Rough figures, taken from calculations and perturbed at random

Within approximate HSE06, N_i-Ti_Si in 4H-carborundum (P6_3mc) (remark: Ti_Si–N_i can rearrange into a lower defect; N_i can rearrange into a lower defect) is found to have a complex binding energy (energy cost of separating the pair) for Ti_Si^{0} + N_i^{+} -> (Ti_Si-N_i)^{+} of 0.8 eV. Within approximate HSE06, Cl on O's site next to Mg on Zr's site in monoclinic ZrO2 (P21/c) (remark: the host may rearrange around Cl_O–Mg_Zr(+1)) is found to have a complex binding energy (energy cost of separating the pair) for Cl_O^{+} + Mg_Zr^{0} -> (Cl_O-Mg_Zr)^{+} of 1.11 eV.